Calculated results with some random noise added

According to approximate r²SCAN, Pd_{i} migration in fluorite-type calcium fluoride (+2 charge state, unpaired electrons: 2) (remark: r2SCAN's barrier changed by -0.37 eV from the smaller supercell to the larger, so it may not be converged in the cell's size) has a barrier to long-range migration in three dimensions of 2.7 eV.
According to approximate r²SCAN, C_{i} migration in magnesium oxide (MgO) (neutral, unpaired electrons: 2) has a barrier to long-range migration in three dimensions of 3.05 eV.
At the approximate HSE level, Sn_{i} migration in rhombohedral lithium tantalate (+2 charge state) shows a barrier to long-range migration in three dimensions of 4.4 eV.
According to approximate r²SCAN, H_{i} migration in zinc telluride (ZnTe) (+1 charge state) has a barrier to long-range migration in three dimensions of 0.74 eV.
At the approximate r²SCAN level, N-vacancy-assisted migration of N-site C in hexagonal boron nitride (neutral) shows a barrier to long-range migration in three dimensions of 6.08 eV.
At the approximate r²SCAN level, Sc-vacancy-assisted migration of Sc-site Ti in bixbyite scandia (-2 charge state) shows a barrier to long-range migration in three dimensions of 2.72 eV.
At the approximate r²SCAN level, B_{i} migration in zinc oxide (ZnO) (+3 charge state) shows a migration energy barrier Em parallel to the (0 0 1) plane of 0.79 eV.
According to approximate r²SCAN, O migration by the interstitial mechanism in Nb (space group Im-3m) (bcc) has a barrier to long-range migration in three dimensions of 0.9 eV.
According to approximate HSE, In_{i} migration in bixbyite yttria (+1 charge state) has a barrier to long-range migration in three dimensions of 0.82 eV.
According to approximate HSE, Cr_{i} migration in θ-aluminum oxide (+3 charge state, unpaired electrons: 3) (remark: r2SCAN's barrier changed by +0.47 eV from the smaller supercell to the larger, so it may not be converged in the cell's size; In r2SCAN a form with the displaced host atom further from the guest, or the host further rearranged, lies up to 0.2 eV below the lowest compact form) has a barrier to migration in the [0 1 0] direction of 1.33 eV.